compound  method  remark  Young's modulus of elasticity [GPa]
amorphous 85.6HfO2–11.3GeO2–3.1La2O3 (mol%)  ML-r2SCAN+rVV10  a learned potential made the glass  135
amorphous 28.1In2O3–28.1Al2O3–31.2ZnO–12.5WO3 (mol%)  ML-r2SCAN+rVV10  a learned potential made the glass  108
amorphous 93PbO–7SiO2 (mol%)  ML-r2SCAN+rVV10  a learned potential made the glass  31
amorphous 29In2O3–54.2WO3–16.8SnO2 (mol%)  ML-r2SCAN+rVV10  a learned potential made the glass  70